ML estimates for real and hypothetical materials (not first-principles results)

ML-HSE run on Cu2ZnSiS4 (I-4) finished: estimated band gap = 2.95 eV
ML-DD-r2SCANH with spin-orbit coupling run on ZnCd2Te3S3 (P6222) finished: estimated band gap = 1.01 eV
ML-HSE run on La8Cd3MoS12 (P1) finished: estimated band gap = 0.70 eV
ML-HSE run on Na3Ge(SO4)3 (R3c) finished: estimated band gap = 2.41 eV
ML-HSE run on K3DyB2O6 (Pbam) (remark: 4f levels left out) finished: estimated band gap = 5.09 eV
ML-GW (G0W0 from r2SCAN) run on CaSi6N8 (Imm2) finished: estimated band gap = 5.23 eV
ML-HSE run on Rb2NaAs2ScS6 (P-3m1) finished: estimated band gap = 2.66 eV
ML-HSE run on Pb3Sc4O12 (P-1) finished: estimated band gap = 2.68 eV
ML-HSE run on PbGeS4 (P4/nbm) finished: estimated band gap = 1.42 eV
ML-HSE run on Na3CdMnMo3O12 (Ia-3) finished: estimated band gap = 0.57 eV
ML-HSE run on BiMgO(BO3) (Pnma) finished: estimated band gap = 4.64 eV
ML-HSE run on Rb2TeSe2 (Cmc21) finished: estimated band gap = 1.47 eV